| compound | symmetry | case | theory | anharmonic phonon line width in % of frequency (heat-capacity-weighted average) |
|---|---|---|---|---|
| Er<sub>2</sub>Mo<sub>2</sub>ClO<sub>8</sub>F | P-1, No. 2 | T/K = 300 | ML-DFT (r2SCAN) | 3.25 |